Estimates, from a fitted model

compound | ML-estimated Poisson's ratio
Hf4TiPN4 0.25
Mg0.89H2Pd0.11O2 0.21
ZrSn3 0.31
SrGd2B2O7 0.31
Pd(ClO3)2 0.28
MgSnGeO5 0.29
SrEr2Rh2O7 0.31
Ti2OS 0.27
MoO 0.32
NbIFe 0.28
Al0.58Ti0.9Fe0.1C0.33 0.21
K3LaF6 (P21/c) 0.30
Ga2Fe 0.26
LuS2H 0.30